Surrogate-model predictions (not calculations)

With ML-r2SCAN with HSE06 band edges, we obtain for the GaN(0001)–Zr$_3$In interface (remark: this method failed a lab check) a Schottky barrier height for electrons of 0.91 eV.

With ML-hybrid DFT (HSE06), we obtain for Mg2SbBO6 (Pnma) an estimated energy gap of 5.19 eV.

With ML-DFT (r2SCAN), we obtain for orthorhombic BaAu$_{10}$Al$_2$ (Fmmm) a heat of formation of -0.35 eV atom⁻¹.

With ML-DFT (r2SCAN), we obtain for tetragonal SnGe$_2$Si (P$\bar{4}$m2) (remark: without LO-TO splitting) an ω$_{max}$(Γ) of 375 1/cm.

Calculations on a Cr-for-Be substitution in cubic beryllium selenide (BeSe) (F$\bar{4}$3m) with ML-r2SCAN with HSE06 band edges (remark: further charges may be stable) yield a (0/-1) defect level above the top of the valence band of 2.62 eV.

Calculations on orthorhombic strontium hafnium selenide (SrHfSe$_3$) (Cmcm) with ML-r2SCAN+rVV10 yield an effective mass of electrons of 0.45 mₑ.

With ML-DD-RSH-CAM, we obtain for a Sr-for-Ag substitution in monoclinic AgAuO$_2$ (P2$_1$/c) (remark: further charges may be stable) a (+1/0) defect level above the top of the valence band of 2.16 eV.

With ML-DFT (r2SCAN), we obtain for Re/Sr site exchange in orthorhombic Re$_4$Sr$_3$ (Pnma) (charge: 0) a close anti-site pair energy of 4.30 eV.

Calculations on Sc6Al3Ga3As8N4 (Cmc21) with ML-DFT (r2SCAN) (remark: without LO-TO splitting) yield an ω$_{max}$(Γ) of 676 1/cm.

Calculations on K2Pt(OH)6 (R-3) with ML-DFT (r2SCAN) yield an estimated energy gap of 2.94 eV.

With ML-hybrid DFT (HSE06), we obtain for a (001) slab of monoclinic Ni$_2$N$_2$O$_7$ (C2/m) (from the bulk band edges) an IP of 8.75 eV.

With ML-r2SCAN+rVV10 with HSE06 band edges, we obtain for Zr on Mg's site in Mg4Te3S (Pmn21) (remark: further charges may be stable) a (0/-1) defect level above the top of the valence band of 3.09 eV.

Calculations on the (310) surface of UIr4Cu (F-43m) with ML-RPBE yield a RPBE ΔE$_{ads}$(*O) of -1.04 eV.

Calculations on glassy Si$_{0.88}$Y$_{0.12}$O$_{1.94}$ with an ML model of a learned potential yield a density (d) of 2.49 g/cm^3.

Calculations on an a-La$_{0.9}$Sr$_{0.1}$O$_{1.45}$/4H-SiC gate stack with ML-r2SCAN with hybrid band edges (remark: a learned potential made the glass; this method failed a lab check) yield a CBO (La$_{0.9}$Sr$_{0.1}$O$_{1.45}$ relative to 4H-SiC) of -0.06 eV.

Calculations on monoclinic Os$_{10}$Ru$_5$Rh$_3$ (P2/m) with ML-DFT (r2SCAN) yield a modulus of rigidity (G) of 237 GPa.

With ML-HSE06 + SOC, we obtain for In$_{0.75}$Ga$_{0.25}$As$_{0.5625}$P$_{0.4375}$/In$_{0.8125}$Al$_{0.1875}$As$_{0.875}$P$_{0.125}$ (substrate: InP(001)) (remark: this method failed a lab check) a CBO (In$_{0.8125}$Al$_{0.1875}$As$_{0.875}$P$_{0.125}$ relative to In$_{0.75}$Ga$_{0.25}$As$_{0.5625}$P$_{0.4375}$) of 0.06 eV.

Calculations on glassy Si$_{0.17}$Sb$_{0.5}$Se$_{0.16}$S$_{0.17}$ with ML-r2SCAN+D3 (remark: a learned potential made the glass) yield an estimated gap without tail states of 1.27 eV.

With ML-DFT (r2SCAN), we obtain for trigonal BaLa$_4$ScAl$_5$In$_5$ (P312) a bulk elastic modulus of 54 GPa.

Calculations on rhombohedral BaMg$_4$La$_2$Au (R$\bar{3}$m) with ML-DFT (r2SCAN) yield a heat of formation of -0.23 eV atom⁻¹.

With ML-DFT (r2SCAN), we obtain for triclinic HGaGeS$_4$ (P1) a bulk elastic modulus of 22.3 GPa.

Calculations on a La-for-Ba substitution in monoclinic BaAl$_4$O$_7$ (C2/c) with ML-DD-RSH-CAM (remark: further charges may be stable) yield a (+1/0) defect level above the top of the valence band of 6.77 eV.

Calculations on tetragonal Ca$_2$Mg$_4$RhGe$_3$ (P$\bar{4}$m2) with ML-DFT (r2SCAN) yield a ħω_p of 3.84 eV.

With ML-hybrid DFT (HSE06), we obtain for rhombohedral Sr$_7$Ca$_2$Mn$_5$O$_{20}$ (R3) an electronic contribution to the dielectric constant of 4.25.